At the ML-r2SCAN+rVV10 level, the Pd(001)/Ta-terminated Ta2B(001) interface (remark: this method failed a lab check) shows a work of separation W_sep of 5.69 J m-2.